Approximate values from a learned model (not calculations)

When tetragonal WGeAl₂ (space group I4/mmm, tetragonal) is calculated with ML-r²SCAN, the resistivity at 300 K is 25.5 μΩ cm. We ran ML-r²SCAN on Eu3Ho3Zn3Ga5Ni3 (space group P-62m) and found that its resistivity at 300 K is 73 μΩ cm. We ran ML-PBEsol + SOC on rhombohedral ordered Ba₁.₅Sr₀.₅Pd₁₇ (space group R3̄m, rhombohedral) and found that its resistivity at 300 K is 71 μΩ cm. We ran ML-r²SCAN on tetragonal Zr₂Nb₇Pb (space group P4/mmm, tetragonal) and found that its resistivity at 300 K is 59 μΩ cm. When tetragonal CaNi₃Sb (space group P4/nmm, tetragonal) is calculated with ML-PBEsol + SOC, the resistivity at 300 K is 48 μΩ cm. When YAg2Ga (space group Fm-3m) is calculated with ML-r²SCAN, the resistivity at 300 K is 30.0 μΩ cm. When tetragonal Ti₂MoAu (space group P4/mmm, tetragonal) is calculated with ML-PBEsol, the resistivity at 300 K is 25.1 μΩ cm. We ran ML-r²SCAN on SmRh6Ge4 (space group P-6m2) and found that its resistivity at 300 K is 28.4 μΩ cm. We ran ML-r²SCAN on tetragonal La₃Sc₃In₆CuPt (space group P4̄2m, tetragonal) and found that its resistivity at 300 K is 83 μΩ cm. When Pd3P (space group Pnma) is calculated with ML-PBEsol, the resistivity at 300 K is 35.4 μΩ cm. We ran ML-PBEsol on tetragonal Sn₂BiO₃ (space group P4₂/mbc, tetragonal) and found that its resistivity at 300 K is 31.5 μΩ cm. We ran ML-r²SCAN on Sr2IrSbN (space group P4/mmm) and found that its resistivity at 300 K is 17.8 μΩ cm.